{"compound": "Ba2Cr2F11K", "space_group": "I4/mmm, No. 139", "method": "ML-r2SCAN+U+rVV10", "CBM effective mass [m_e]": 5.1}
{"compound": "Cl4F17Hg2K5Sb4", "space_group": "P1, No. 1", "method": "ML-r2SCAN+rVV10", "CBM effective mass [m_e]": 1.49}
{"compound": "C5H11NO5", "space_group": "Cc, No. 9", "method": "ML-r2SCAN+rVV10", "CBM effective mass [m_e]": 7.2}
{"compound": "MgO6PtTl2", "space_group": "R3, No. 146", "method": "ML-r2SCAN", "CBM effective mass [m_e]": 0.29}
{"compound": "Rb4BaH6", "space_group": "Cmcm", "method": "ML-r2SCAN", "CBM effective mass [m_e]": 0.82}
{"compound": "Ba2O6WZn", "space_group": "Cmcm, No. 63", "method": "ML-r2SCAN+U", "CBM effective mass [m_e]": 1.60}
{"compound": "Sr2HfSe4", "space_group": "P21/m", "method": "ML-r2SCAN+rVV10", "CBM effective mass [m_e]": 0.77}
{"compound": "Ba2HfSe3S", "space_group": "P-1", "method": "ML-r2SCAN+rVV10", "CBM effective mass [m_e]": 0.40}
{"compound": "F6Ni2Pt", "space_group": "P42/mnm, No. 136", "method": "ML-r2SCAN+U", "CBM effective mass [m_e]": 2.73}
{"compound": "BaCu(PO4)F", "space_group": "P212121", "method": "ML-r2SCAN", "CBM effective mass [m_e]": 17.1}
{"compound": "AsBa8Br4P3", "space_group": "R-3m, No. 166", "method": "ML-r2SCAN+rVV10", "CBM effective mass [m_e]": 0.48}
{"compound": "LiO9S2V", "space_group": "P212121, No. 19", "method": "ML-r2SCAN", "CBM effective mass [m_e]": 3.9}
{"compound": "F3HgI4NbRb2", "space_group": "C2/m, No. 12", "method": "ML-r2SCAN+rVV10", "CBM effective mass [m_e]": 7.6}
{"compound": "RaS3Sr2", "space_group": "Cmce, No. 64", "method": "ML-r2SCAN+rVV10", "CBM effective mass [m_e]": 0.45}
{"compound": "C8H10FPO3", "space_group": "P-1, No. 2", "method": "ML-r2SCAN+rVV10", "CBM effective mass [m_e]": 5.7}
{"compound": "C11H17Cl2InN4OS", "space_group": "P-1, No. 2", "method": "ML-r2SCAN+rVV10", "CBM effective mass [m_e]": 6.8}
{"compound": "MgO8Te3", "space_group": "C2/c, No. 15", "method": "ML-r2SCAN", "CBM effective mass [m_e]": 0.84}
{"compound": "Rb2NaFeCl6", "space_group": "P-3", "method": "ML-r2SCAN+rVV10", "CBM effective mass [m_e]": 15.5}
{"compound": "La9CuNiSn2S19", "space_group": "P3", "method": "ML-r2SCAN", "CBM effective mass [m_e]": 9.2}
{"compound": "GdN4NbSi", "space_group": "C2/c, No. 15", "method": "ML-r2SCAN+rVV10", "CBM effective mass [m_e]": 1.33}
{"compound": "Br6CaCsNp", "space_group": "P-31c, No. 163", "method": "ML-r2SCAN+U", "CBM effective mass [m_e]": 33}
{"compound": "CsGa3Te4", "space_group": "Pbam, No. 55", "method": "ML-r2SCAN+rVV10", "CBM effective mass [m_e]": 0.36}
{"compound": "Cu3LuMo6O19Sc2", "space_group": "Cc, No. 9", "method": "ML-r2SCAN+U", "CBM effective mass [m_e]": 7.8}
{"compound": "Ba2N2Se", "space_group": "C2/c, No. 15", "method": "ML-r2SCAN+rVV10", "CBM effective mass [m_e]": 0.96}
{"compound": "RbAgZrO3", "space_group": "C2/c", "method": "ML-r2SCAN", "CBM effective mass [m_e]": 0.81}
{"compound": "Br4F2IrK2", "space_group": "P-1, No. 2", "method": "ML-r2SCAN+rVV10", "CBM effective mass [m_e]": 14.3}
{"compound": "C10H24CdCl2N4S2", "space_group": "P-1, No. 2", "method": "ML-r2SCAN+rVV10", "CBM effective mass [m_e]": 3.4}
{"compound": "Ba2CoO4", "space_group": "P21/c", "method": "ML-r2SCAN+U", "CBM effective mass [m_e]": 24.4}
{"compound": "Br4F2IrRb2", "space_group": "I4/mmm, No. 139", "method": "ML-r2SCAN+rVV10", "CBM effective mass [m_e]": 12.3}
{"compound": "C13H20O2", "space_group": "P-4c2, No. 116", "method": "ML-r2SCAN+rVV10", "CBM effective mass [m_e]": 5.4}
{"compound": "Cs3Sc6Cu3Te4S8", "space_group": "P1", "method": "ML-r2SCAN+rVV10", "CBM effective mass [m_e]": 0.91}
{"compound": "NaTaSi2O7", "space_group": "Pc", "method": "ML-r2SCAN", "CBM effective mass [m_e]": 2.8}